Surrogate-model predictions

Q: What does estimated r2SCAN+rVV10 give for K(110) grown on RbErO2(10-14) (remark: this method failed a lab check: work of separation)?
A: The work of interfacial separation is 0.34 J m-2.

Q: What does estimated r2SCAN+rVV10 give for SrUO4(01-12) grown on Bi2O2S(110)?
A: The work of interfacial separation is 0.54 J m-2.

Task: estimate the estimated r2SCAN+rVV10 result for MgCl2(0001) grown on InAs(100).
Answer: work of interfacial separation 0.19 J m-2

Task: estimate the estimated r2SCAN+rVV10 result for ZnF2(100) grown on cubic CdSe(100).
Answer: work of interfacial separation 0.37 J m-2

Task: estimate the estimated r2SCAN+rVV10 result for Pm-3m TbZn(111) on P63/mcm Hf5Si3(0001).
Answer: work of interfacial separation 2.99 J m-2

Task: estimate the estimated r2SCAN+rVV10 result for Mn2Au(001) grown on PdCu3(100).
Answer: work of interfacial separation 2.96 J m-2

Task: estimate the estimated r2SCAN+rVV10 result for Ta(110) grown on SrF2(111) (remark: this method failed a lab check: work of separation).
Answer: work of interfacial separation 0.73 J m-2

Q: What does estimated r2SCAN+rVV10 give for Zn(0001) on NiGe(011) (MnP structure) (remark: this method has passed no lab check, and failed one on pairs that react)?
A: The work of separation (WoS) is 1.57 J m-2.

Task: estimate the estimated r2SCAN+rVV10 result for Fm-3m NiSi2(110) on I4/mmm NbGa3(112).
Answer: work of interfacial separation 2.21 J m-2

Q: What does estimated r2SCAN+rVV10 give for PtTe(0001) grown on K3Bi(0001) (remark: this method failed a lab check: work of separation)?
A: The work of interfacial separation is 0.62 J m-2.

Q: What does estimated r2SCAN+rVV10 give for HfH2(112) grown on YbSi2(10-11)?
A: The work of interfacial separation is 1.78 J m-2.

Q: What does estimated r2SCAN+rVV10 give for TaSe3(001) grown on Ba2BiSbO6(10-14) (remark: this method failed a lab check: work of separation)?
A: The work of interfacial separation is 0.5 J m-2.

Task: estimate the estimated r2SCAN+rVV10 result for ThNi2(10-10) grown on SrF2(110) (remark: this method failed a lab check: work of separation).
Answer: work of interfacial separation 1.08 J m-2

Task: estimate the estimated r2SCAN+rVV10 result for P4/mbm Ta3B2(111) on Fm-3m Pt(100).
Answer: work of interfacial separation 5.91 J m-2

Q: What does estimated r2SCAN+rVV10 give for IrGe(001) grown on ZnGeN2(010) (remark: this method failed a lab check: work of separation)?
A: The work of interfacial separation is 2.36 J m-2.

Q: What does estimated r2SCAN+rVV10 give for Nb3Pt(110) grown on hexagonal Co(10-10)?
A: The work of interfacial separation is 4.35 J m-2.